ML-DFT-r2SCAN gives tetragonal Al4RhEuGe2 [P4/mmm, No. 123] a first (lowest) plasmon energy of 15.9 eV.
ML-r²SCAN+rVV10 gives tetragonal O2Cr [I4/mmm, No. 139] a first (lowest) plasmon energy of 8.5 eV.
ML-DFT-r2SCAN predicts that tetragonal Pt4RuCaSi4 [P4/mmm, No. 123] has a first (lowest) plasmon energy of 19.1 eV.
ML-DFT-r2SCAN predicts that monoclinic Rh3Ru21Zn8Sr24 [P21, No. 4] has a first (lowest) plasmon energy of 9.0 eV.
ML-DFT-r2SCAN gives Ti2In5Cu [I4/mmm] a first (lowest) plasmon energy of 13.0 eV.
ML-DFT-r2SCAN gives monoclinic Bi2In8Ag [P2, No. 3] a first (lowest) plasmon energy of 11.2 eV.
ML-DFT-r2SCAN gives orthorhombic Al3Au2Zr3 [Cmcm, No. 63] a first (lowest) plasmon energy of 15.3 eV.
ML-DFT-r2SCAN predicts that rhombohedral Al2InZnLa4 [R-3m, No. 166] has a first (lowest) plasmon energy of 11.8 eV.
ML-DFT-r2SCAN gives tetragonal NiRh4Hf5 [P4/mmm, No. 123] a first (lowest) plasmon energy of 12.9 eV.
ML-DFT-r2SCAN predicts that cubic In3Al2Zr12Hf18Sb5 [Pm-3, No. 200] has a first (lowest) plasmon energy of 16.9 eV.
ML-r²SCAN+rVV10 predicts that Sr3Ag4Bi4 [Immm] has a first (lowest) plasmon energy of 11.2 eV.
ML-DFT-r2SCAN gives monoclinic Pd10Ni3Na3Se25 [Pm, No. 6] a first (lowest) plasmon energy of 18.7 eV.
ML-DFT-r2SCAN predicts that monoclinic Al3Pt [P21/m, No. 11] has a first (lowest) plasmon energy of 18.1 eV.
ML-DFT-r2SCAN predicts that monoclinic Mg8Sc2Li [C2/m, No. 12] has a first (lowest) plasmon energy of 11.4 eV.
ML-DFT-r2SCAN gives trigonal IrCuV2Hf7 [P-3m1, No. 164] a first (lowest) plasmon energy of 16.8 eV.
ML-DFT-r2SCAN predicts that Ca2CoOs3Ge4 [P-4m2] has a first (lowest) plasmon energy of 17.7 eV.
ML-DFT-r2SCAN predicts that tetragonal MnZnSe2F [P4/nmm, No. 129] has a first (lowest) plasmon energy of 6.8 eV.
ML-DFT-r2SCAN gives tetragonal CoMgYGe2 [I-4m2, No. 119] a first (lowest) plasmon energy of 16.2 eV.
ML-DFT-r2SCAN gives tetragonal GaMgBa [I4/mmm, No. 139] a first (lowest) plasmon energy of 9.9 eV.
ML-DFT-r2SCAN gives LiMg7Ga4Cu8 [R-3m] a first (lowest) plasmon energy of 13.0 eV.
ML-DFT-r2SCAN gives Sr2ZnIn2 [I4122] a first (lowest) plasmon energy of 10.6 eV.
ML-DFT-r2SCAN predicts that tetragonal AgGaAu2La [P4/nmm, No. 129] has a first (lowest) plasmon energy of 10.8 eV.
ML-DFT-r2SCAN predicts that monoclinic Ga6RhCa2 [C2/m, No. 12] has a first (lowest) plasmon energy of 13.9 eV.
ML-DFT-r2SCAN predicts that rhombohedral Rh7Ba3B2 [R-3m, No. 166] has a first (lowest) plasmon energy of 10.8 eV.
ML-DFT-r2SCAN predicts that tetragonal Ni7MgSb2 [I4/mmm, No. 139] has a first (lowest) plasmon energy of 15.5 eV.
ML-DFT-r2SCAN predicts that orthorhombic Au5Pd3 [Cmmm, No. 65] has a first (lowest) plasmon energy of 23.7 eV.
ML-DFT-r2SCAN predicts that orthorhombic Zn3Pt2Mg8 [Cmmm, No. 65] has a first (lowest) plasmon energy of 11.3 eV.
ML-DFT-r2SCAN gives rhombohedral WPt8PdCu2In2Zr3 [R3m, No. 160] a first (lowest) plasmon energy of 13.2 eV.
ML-DFT-r2SCAN predicts that tetragonal Zn2InPd5Y [P4/mmm, No. 123] has a first (lowest) plasmon energy of 10.9 eV.
ML-DFT-r2SCAN predicts that trigonal LaScSn6Sb2Pt12Au2 [P3m1, No. 156] has a first (lowest) plasmon energy of 13.3 eV.
ML-DFT-r2SCAN gives Hf3NiC4 [P-3m1] a first (lowest) plasmon energy of 20.1 eV.
ML-r²SCAN+rVV10 predicts that orthorhombic Y3Sb2Ni [Immm, No. 71] has a first (lowest) plasmon energy of 14.5 eV.